Within ML-r2SCAN meta-GGA, Au2Y3Zn (P4/mmm, No. 123) is found to have a bulk modulus of 83 GPa.
K3NaMg2Si2O8 (Pca21) was studied in ML-r2SCAN+rVV10, where its shear modulus equals 34.3 GPa.